Surrogate-model predictions

Task: estimate the estimated r2SCAN+rVV10 result for Pm3̄m TbZn(110) with a Fm3̄m PtSn₂(110) overlayer.
Answer: work per unit area to separate the interface into two free surfaces 2.03 J/m^2

Task: estimate the estimated r2SCAN+rVV10 result for P6₃/mmc MnTe(101̄2) with a Pmc2₁ AlGaN₂(010) [wurtzite (10-10)] overlayer.
Answer: work per unit area to separate the interface into two free surfaces 1.07 J/m^2

Q: What does estimated r2SCAN+rVV10 give for P2₁/m TiS₃(001) with a C2/m Nb₂Se(001) overlayer (remark: this method failed a lab check: work of separation)?
A: The work per unit area to separate the interface into two free surfaces is 0.98 J/m^2.

Q: What does estimated r2SCAN+rVV10 give for Pmmn Ag₃Sn(021) with an I4₁/amd WB(001) overlayer?
A: The work per unit area to separate the interface into two free surfaces is 2.04 J/m^2.

Q: What does estimated r2SCAN+rVV10 give for Pmmn Cu₃Al(100) with a Pm3̄n Mo₃Ga(110) overlayer?
A: The work per unit area to separate the interface into two free surfaces is 4.08 J/m^2.

Task: estimate the estimated r2SCAN+rVV10 result for Pnnm CuSe₂(101) with a P4₂/mnm IrO₂(110) overlayer.
Answer: work per unit area to separate the interface into two free surfaces 1.26 J/m^2

Q: What does estimated r2SCAN+rVV10 give for P-31m Ta2N(0001) on P63/mmc Ti2AlN(0001)?
A: The work per unit area to separate the interface into two free surfaces is 6.83 J/m^2.

Q: What does estimated r2SCAN+rVV10 give for Fm-3m TbTe(100) on F-43m ScNiSb(100) (remark: this method failed a lab check: work of separation)?
A: The work per unit area to separate the interface into two free surfaces is 1.61 J/m^2.

Task: estimate the estimated r2SCAN+rVV10 result for P6₃/mcm Zr₅Al₃C(101̄0) with a P6₃/mmc Ta₂GaC(0001) overlayer.
Answer: work per unit area to separate the interface into two free surfaces 4.32 J/m^2

Task: estimate the estimated r2SCAN+rVV10 result for Pnma GdScO3(110) on P3121 GeO2(10-10).
Answer: work per unit area to separate the interface into two free surfaces 2.59 J/m^2

Q: What does estimated r2SCAN+rVV10 give for Fe(110)/ZrC(001) (remark: this method has passed no lab check, and failed one on pairs that react)?
A: The reversible work per unit area to separate the interface into two free surfaces is 3.16 J/m^2.

Task: estimate the estimated r2SCAN+rVV10 result for P2/c GdTaO4(001) on I-42m Cu2WS4(001).
Answer: work per unit area to separate the interface into two free surfaces 0.62 J/m^2

Task: estimate the estimated r2SCAN+rVV10 result for Fd3̄m Si(111) with an Imm2 Cu₂SnTe₃(010) overlayer (remark: this method failed a lab check: work of separation).
Answer: work per unit area to separate the interface into two free surfaces 1.5 J/m^2

Task: estimate the estimated r2SCAN+rVV10 result for I4₁/amd HfSiO₄(110) with a Pbcn FeAl₃Si₂(100) overlayer (remark: this method failed a lab check: work of separation).
Answer: work per unit area to separate the interface into two free surfaces 1.29 J/m^2

Task: estimate the estimated r2SCAN+rVV10 result for I4₁/amd Mg₂NF(101) with an I4/mmm MoSi₂(101) overlayer (remark: this method failed a lab check: work of separation).
Answer: work per unit area to separate the interface into two free surfaces 1.01 J/m^2

Task: estimate the estimated r2SCAN+rVV10 result for F4̄3m GaN(110) with a R3̄m Bi(011̄5) overlayer (remark: this method failed a lab check: work of separation).
Answer: work per unit area to separate the interface into two free surfaces 0.71 J/m^2